Machine-learned estimates follow: all values approximate what the named method would give, and none is a calculation or measurement. Some random noise has been added.

For a system consisting of Ga on Si's site next to interstitial Pt in diamond cubic Si (Fd-3m), the ML-predicted hybrid DFT (HSE06) pairing energy (positive means attraction) for neutral defects is 1.8 eV.
ML-predicted hybrid DFT (HSE06) | a tin atom occupying a silicon lattice site neighboring a gallium atom occupying a germanium lattice site (SnSi–GaGe) in zinc-blende SiGe (F-43m, no. 216, alloy with ordered site occupancy) | complex binding energy for neutral defects (positive = bound) | 0.2 eV
Checked the ML-predicted hybrid DFT (HSE06) complex binding energy (positive if bound) for neutral defects for vanadium on Ge's site next to interstitial Pt in diamond-cubic Ge (Fd-3m) and got about 0.7 eV.
According to ML-predicted hybrid DFT (HSE06), the incremental interstitial binding energy for a single O interstitial held at a complex of one vacancy and four C on adjoining lattice sites in diamond cubic silicon (Fd-3m, cubic) (remark: all defects neutral) equals -0.2 eV.
Going by ML-predicted hybrid DFT (HSE06), the total binding energy for a vacant site bordered by one Sn and three Be in substitutional positions in diamond-cubic Ge (Fd-3m) (remark: all defects neutral) should be 2.8 eV.
Based on ML-predicted hybrid DFT (HSE06), the stepwise interstitial binding energy for interstitial vanadium bound to a monovacancy with one As substituted in its first shell in diamond-cubic germanium (No. 227) (remark: all defects neutral) is estimated at about 3.8 eV.
ML-predicted hybrid DFT (HSE06) binding energy (positive if they attract) (between neutral defects) for Cd on Si's site next to vanadium on Si's site in zinc-blende SiGe (F-43m, an ordered alloy): about 1.15 eV.
If you need the sequential binding energy (energy with which the preformed neutral cluster holds one further neutral interstitial) for an extra Pd atom between lattice sites bound to a cluster of two In substituted next to a vacancy in diamond cubic Si (Fd-3m), ML-predicted hybrid DFT (HSE06) gives 2.6 eV.
